Estimates, from a fitted model

# ML-estimated band gap [eV]; ML-estimated ion-clamped dielectric constant; ML-estimated fusion temperature [K]; ML-estimated heat of formation [eV/atom]
Cd1.8Zn1.2Sb2 0.33 19 780 -0.09
Pd0.94Ir0.06S2 0.78 13 1000 -0.27
Cs2.25K0.75As 0.87 6.6 780 -0.48
AgMg2Al0.25In0.75Te4 1.80 6.2 1100 -0.66
Sn2ZnCdAs4 0.45 13 990 -0.19
Ir2CN4 1.73 10 1400 0.27
Cd2P2.97N0.03Cl 1.89 7.6 1000 -0.45
AuCsBr4 1.90 4.1 570 -0.9
SrNa2SiO4 5.53 2.7 1700 -2.8
CdNaBO3 4.04 2.9 1400 -2.1
Mo0.06W0.94Se2 1.58 13 1600 -0.65
GaSnLi 0.41 19 770 -0.26
Ir2Ho2S2O13 1.78 4.0 1300 -2.0
Ag0.85Cu0.15BiPbSe3 0.38 18 960 -0.34
AlBiHgO4 2.85 4.5 1200 -1.8
Cs3Si0.05Ge0.95H7 3.49 3.1 600 -0.24
Rb0.3Cs0.7BiTe2 0.52 11 1000 -0.62
ZrSi2SeS5 2.01 5.8 1200 -1.1
NdNaSe2O8 4.72 3.1 1100 -1.8
GeS0.8O0.2 1.69 9 830 -0.49
AgZrGd2KO6 3.70 4.3 1900 -3.0
BiMgClO2 3.69 3.9 1200 -2.0
KPrSiS4 3.53 4.8 1300 -1.7
SnMgSrO4 4.54 3.4 2000 -2.7
Cl2Mn5N0.08Si0.92 1.69 7.2 1200 -0.62
ZnSr2Br2O2 3.55 3.6 1300 -2.5
Na3Er2CsS5 3.15 4.3 1500 -1.9
SrNb2Co3H2O10 2.20 4.4 1500 -2.1
KNa2V3O9 2.86 3.1 890 -2.4
SrEuFeCuO5 1.75 6.0 1700 -2.3
GaNaS2 3.55 4.2 1200 -1.2
In0.4Ga0.6Se 1.44 8 1000 -0.65